Neither calculated nor measured, every value below is a machine-learned model's estimate of what the named method would find. Some random noise has been added.

ML-estimated r2SCAN meta-GGA puts the interfacial segregation energy (energy at the preferred interface site, taking the semiconductor interior as zero) for the a-CaO/Si(100) interface with one vanadium atom in an interstitial position (remark: an idealized interface; a learned potential made the glass) at -2.5 eV.
What does ML-estimated r2SCAN meta-GGA give for the segregation energy of an interface between Zn (hcp) and Si(100) containing a substitutional germanium atom (remark: an idealized interface)? -0.3 eV.
The ML-estimated r2SCAN meta-GGA segregation energy for the Nb_i defect at the interface of TiCu2Al on Si(110) (remark: an idealized interface) is -1.9 eV.
Applied to the Mo/Si(111) interface with the Cu_i defect (remark: an idealized interface), ML-estimated r2SCAN meta-GGA gives the segregation energy per dopant atom as -1.3 eV.
The ML-estimated r2SCAN meta-GGA functional places the interfacial segregation energy for nitrogen substituting for Si at the plane of contact between ErAs and Si(100) (remark: an idealized interface) at -2.6 eV.
The interfacial dopant segregation energy obtained with ML-estimated r2SCAN meta-GGA for substitutional indium on the Si site in the interfacial region of Mn5Ge3/SiGe(110) (remark: an idealized interface) is about -1.44 eV.
The ML-estimated r2SCAN meta-GGA functional places the dopant segregation energy (best interface site relative to the semiconductor interior, negative if the interface is preferred) for an interstitial iron atom sitting between the Ca film and the SiGe(110) surface (remark: an idealized interface) at about -1.1 eV.
